Surrogate-model predictions

| Formula | Functional | Remark | Work of separation [J/m2] |
|---|---|---|---|
| rhombohedral CdCN2 (01-12) with an orthorhombic Sc2S3 (001) overlayer | ML-estimated r²SCAN+rVV10 | - | 1.24 |
| rhombohedral KErTe2 (10-11) with a tetragonal NbAs (001) overlayer | ML-estimated r²SCAN+rVV10 | this method failed a lab check: work of separation | 1.13 |
| NaCl-type NdSb (100) with an α-Al (100) overlayer | ML-estimated r²SCAN+rVV10 | - | 1.2 |
| monoclinic Y2Si2O7 (110) with a tetragonal Ta2B (001) overlayer | ML-estimated r²SCAN+rVV10 | this method failed a lab check: work of separation | 1.49 |
| cubic YPt3 (110) with a tetragonal Ni2B (101) overlayer | ML-estimated r²SCAN+rVV10 | - | 4.09 |
| hexagonal Cr2AlC (10-10) with a cubic AuZn (110) overlayer | ML-estimated r²SCAN+rVV10 | - | 1.88 |
| Ce (111) deposited on HfO2 (001) (baddeleyite structure) | ML-estimated r²SCAN+rVV10 | this method failed a lab check: a work of adhesion's change between two substrates | 2.11 |
| cubic AgBr (100) with a cubic LaZn (110) overlayer | ML-estimated r²SCAN+rVV10 | this method failed a lab check: work of separation | 1.7 |